Learned estimates of DFT results for known or invented materials (not first-principles results)

When NaBS$_2$O$_8$ [No. 13] is calculated with ML-r²SCAN+rVV10, the isotopically pure average lattice thermal conductivity at room temperature (r2SCAN, BTE) is 1.5 W/mK.

When ZrFe$_2$O$_4$ [No. 59] (calculated at 300 K) is calculated with ML-r²SCAN+U, the lattice thermal conductivity κ$_{pure}$ of isotopically pure material is 6 W/mK.